Approximate values from a learned model for possibly hypothetical materials (not first-principles results)

ML-r²SCAN+rVV10 run on In3NaAs2S2 (P-4m2) finished: mh (∥ ab) = 0.47 m_0
ML-DFT-r2SCAN run on HgIn2Se2 (R-3m) finished: mh (∥ ab) = 1.02 m_0
ML-DFT-r2SCAN run on Ac2H4Se (R-3m) finished: mh (∥ ab) = 0.62 m_0
ML-DFT-r2SCAN run on Mg2Tl3F7 (I4/mmm) finished: mh (∥ ab) = 0.96 m_0
ML-DFT-r2SCAN run on KC2O3 (R-3m) finished: mh (∥ ab) = 4.4 m_0
ML-DFT-r2SCAN run on ZnHPO3 (P3) finished: mh (∥ ab) = 6.2 m_0
ML-r²SCAN+rVV10 run on Lu3LaF12 (R-3m) finished: mh (∥ ab) = 6.2 m_0
ML-DFT-r2SCAN run on aluminum arsenite (P32) finished: mh (∥ ab) = 3.2 m_0
ML-r²SCAN+U+rVV10 run on CrCuKCl6 (P312) finished: mh (∥ ab) = 9.9 m_0
ML-r²SCAN+rVV10 run on CsBiZn2Cl8 (R-3) finished: mh (∥ ab) = 6.1 m_0
ML-r²SCAN+rVV10 run on BaMg2As2 (P42/mnm) finished: mh (∥ ab) = 0.78 m_0
ML-DFT-r2SCAN run on Rb2AsOF5 (I4mm) finished: mh (∥ ab) = 6.8 m_0
ML-r²SCAN+U run on ZrZnGa2O6 (R3) finished: mh (∥ ab) = 3.03 m_0
ML-r²SCAN+rVV10 run on NbTl2AgS4 (I-42m) finished: mh (∥ ab) = 0.77 m_0
ML-r²SCAN+rVV10 run on NaAcSeS (R-3m) finished: mh (∥ ab) = 2.31 m_0
ML-DFT-r2SCAN run on Ni3CeFr2F12 (R-3m) finished: mh (∥ ab) = 4.2 m_0
ML-DFT-r2SCAN run on CsRbB2H8 (R-3m) finished: mh (∥ ab) = 5.0 m_0
ML-r²SCAN+U run on MnSr2B6O12 (R-3) finished: mh (∥ ab) = 5.3 m_0
ML-r²SCAN+U run on IrCaSrO6 (P312) finished: mh (∥ ab) = 7.1 m_0
ML-r²SCAN+rVV10 run on CrLiSe2 (R-3m) finished: mh (∥ ab) = 1.06 m_0
ML-r²SCAN+rVV10 run on Bi2Se2Te (R3m) finished: mh (∥ ab) = 0.39 m_0
ML-DFT-r2SCAN run on KPuMoO8S (I-4) finished: mh (∥ ab) = 21.3 m_0
ML-DFT-r2SCAN run on MoY2O6 (I-42m) finished: mh (∥ ab) = 2.18 m_0
ML-r²SCAN+rVV10 run on Zn2SiTe4 (I-42m) finished: mh (∥ ab) = 0.54 m_0
ML-DFT-r2SCAN run on LaFeCd2As2O2 (P4mm) finished: mh (∥ ab) = 0.44 m_0
ML-r²SCAN+rVV10 run on Ag2MgSiTe4 (I-42m) finished: mh (∥ ab) = 0.65 m_0
ML-DFT-r2SCAN run on Lu3BiSr2O8 (R3m) finished: mh (∥ ab) = 2.77 m_0
ML-DFT-r2SCAN run on PbEuSbO6 (P312) finished: mh (∥ ab) = 4.8 m_0
ML-r²SCAN+rVV10 run on CdCa2Sb2 (P3m1) finished: mh (∥ ab) = 0.47 m_0
ML-r²SCAN+rVV10 run on Rb4CuBr5 (R3m) finished: mh (∥ ab) = 17.7 m_0
ML-DFT-r2SCAN run on NaIn(SeO4)2 (R-3) finished: mh (∥ ab) = 3.9 m_0
ML-r²SCAN+rVV10 run on B2SbP (I-42d) finished: mh (∥ ab) = 0.288 m_0